Learned estimates of DFT results for real and hypothetical materials:

When orthorhombic ZrNAt (space group #59) is calculated with ML-r2SCAN+rVV10, the hole effective mass m_h* is 0.38 m0.
When TiWO2(PO4)2 (space group P4/n) is calculated with ML-r2SCAN meta-GGA, the hole effective mass m_h* is 3.5 m0.
When triclinic Ca3Mn2Ir2O12 (space group #1) is calculated with ML-r2SCAN+U, the shear modulus μ is 81 GPa.
When monoclinic AgPtAs4 (space group #12) is calculated with ML-r2SCAN meta-GGA, the free-carrier plasma frequency is 4.26 eV.
When rhombohedral TiNb3O6 (11-20) on tetragonal yttrium phosphate (100) is calculated with ML-r2SCAN+rVV10 with HSE06 band edges, the valence band step from YPO4 to TiNb3O6 is 3.36 eV.
When monolayer ZrNCl on IrTe2 is calculated with ML-r2SCAN+rVV10, the unrelaxed W_sep is 0.22 J/m2.
We ran ML-DD-RSH-CAM with spin-orbit coupling on rhombohedral MgGa3ZrN5 (space group #160) and found that its estimated bandgap energy is 2.90 eV.
When LuZn on amorphous HfO2 is calculated with ML-r2SCAN meta-GGA (remark: a learned potential made the glass), the rigid work of separation is 3.46 J/m2.